Compound	Method	Remark	φBn [eV]
Sb₂Te (0001) deposited on Ta₂O₅ (100)	ML-r²SCAN+rVV10 with HSE06 band edges	this method failed a lab check	0.49
Fd-3m YRh2(100) on Ia-3 La2O3(110)	ML-r²SCAN+rVV10 with HSE06 band edges	this method failed a lab check	1.15
YAg (100) deposited on BaSrTi₂O₆ (110) [perovskite (100)]	ML-r²SCAN+rVV10 with HSE06 band edges	this method failed a lab check	0.03
CuMnAs (001) deposited on SrSe (100), coincidence cell 2	ML-r²SCAN+rVV10 with HSE06 band edges	this method failed a lab check	0.87
Pm-3m ZrIr3(100) on Cc BiScO3(010)	ML-r²SCAN+rVV10 with HSE06 band edges	this method failed a lab check	0.94
R-3m Bi(0001) on P-3m1 SrMg2Bi2(0001)	ML-r²SCAN+rVV10 with HSE06 band edges	this method failed a lab check	0.89
Fm-3m La(111) on P-3m1 Mg3Sb2(0001)	ML-r²SCAN+rVV10 with HSE06 band edges	this method failed a lab check	-0.14
Ta (100) deposited on CaZn₂P₂ (0001)	ML-r²SCAN+rVV10 with HSE06 band edges	this method failed a lab check	0.62
V₃B₄ (001) deposited on La₂O₂Se (011̄1)	ML-r²SCAN+rVV10 with HSE06 band edges	this method failed a lab check	0.66
Th (110) deposited on hexagonal Si₃N₄ (101̄0)	ML-r²SCAN+rVV10 with HSE06 band edges	this method failed a lab check	3.00
Pd (100) deposited on TbN (100)	ML-r²SCAN+rVV10 with HSE06 band edges	this method failed a lab check; 4f levels left out	0.11
Pm-3m Ti3InN(110) on I4/mmm Sr2TiO4(001)	ML-r²SCAN+rVV10 with HSE06 band edges	this method failed a lab check	-0.05
YbPd (110) deposited on hexagonal GaAs (0001)A	ML-r²SCAN+rVV10 with HSE06 band edges	this method failed a lab check	0.68
R-3m MoB2(10-14) on Fm-3m SrO(100)	ML-r²SCAN+rVV10 with HSE06 band edges	this method failed a lab check	1.97
P63/mmc Er(10-10) on Pnma GeSe(100), fit 2	ML-r²SCAN+rVV10 with HSE06 band edges	this method failed a lab check; 4f levels left out	0.28
CaTi₂O₄ (001) deposited on AlF₃ (101̄4)	ML-r²SCAN+rVV10 with HSE06 band edges	this method failed a lab check	2.54